Estimates, from a fitted model

# ML-estimated melting point T_m [K]
Cr2CoMoSe5S is 1400
Te2Rh3Pb2 is 1100
Li2Cd2SnSe5 is 1100
MnC6 is 1800
Li2HfO3 is 2100
CsCd2Br3 is 690
CaMg is 990
Ce3AuN3Cl6 is 1000